Within ML-r²SCAN, rhombohedral Sr$_{3}$Hf$_{3}$SbO$_{11}$ (No. 148) is found to have an estimated band gap of 0.68 eV.
Within ML-r2SCAN+U, monoclinic LiAgNpBr$_{6}$ (No. 9) is found to have a shear modulus of 6.7 GPa.
Within ML-r2SCAN+D3, amorphous As41Ge16Te43 (remark: a learned potential made the glass) is found to have an E$_{form}$ of 0.10 eV per atom.
the rhombohedral Er$_{2}$Fe$_{3}$In(10-11) surface (No. 166) was studied in ML-r²SCAN, where its work function Φ equals 3.11 eV.